AuI(001) covered by LiF(100) by ML-r²SCAN+rVV10 -> interfacial dipole -0.28 eV
rhombohedral Ga2O3(0001) covered by Ca3Ti2O7(100) by ML-r²SCAN+rVV10 -> interfacial dipole -2.30 eV
Ca3PN(110) covered by InP(110) by ML-r²SCAN+rVV10 -> interfacial dipole 2.57 eV
SrCaSi(100) covered by LaMg3(111) by ML-r²SCAN+rVV10 -> interfacial dipole 1.32 eV